compound, space group, system, theory, remark, result
Ga5Cd10Cu4LiS20, "P2, No. 3", In_Cd defect, "an ML model of the study of a defect (r²SCAN, against HSE06's band edges)", further charges may be stable, mid-gap defect formation energy in the most favourable chemical-potential limit -0.03 eV
Y2Si2O7, "P2_1/c, No. 14", "Al_Si defect, in the growth that favours it most", ML-r²SCAN with HSE06 band edges, further charges may be stable, formation energy ΔEf with the Fermi level at the center of the bandgap 0.14 eV
Pd3P2S8, "P-3m1, No. 164", "N_S defect, in the growth that favours it most", ML-r²SCAN+rVV10 with HSE06 band edges, further charges may be stable, formation energy ΔEf with the Fermi level at the center of the bandgap 2.80 eV
K2TeO3, P21/c, "Ba on K's site, in the growth that favours it most", ML-r²SCAN+rVV10 with HSE06 band edges, further charges may be stable, formation energy ΔEf with the Fermi level at the center of the bandgap 0.25 eV
Si2ON2, Cmc21, interstitial Zn, "an ML model of the study of a defect (r²SCAN, against HSE06's band edges)", further charges may be stable, mid-gap defect formation energy in the most favourable chemical-potential limit 3.25 eV
Al2RaO4, "Pnma, No. 62", "Ra_i defect, in the growth that favours it most", ML-r²SCAN with HSE06 band edges, further charges may be stable, formation energy ΔEf with the Fermi level at the center of the bandgap 5.83 eV
ordered PbZr0.25Ti0.75O3, "I4mm, No. 107", "F_O defect, in the growth that favours it most", ML-r²SCAN with HSE06 band edges, further charges may be stable, formation energy ΔEf with the Fermi level at the center of the bandgap -0.12 eV
ZnSnSbAs, Cc, "As vacancy, in the growth that favours it most", ML-r²SCAN+rVV10 with HSE06 band edges, further charges may be stable, formation energy ΔEf with the Fermi level at the center of the bandgap 1.40 eV